germanium in nickel at 800 K | ML-r²SCAN | grain-boundary segregation free energy ΔG_seg -0.4 eV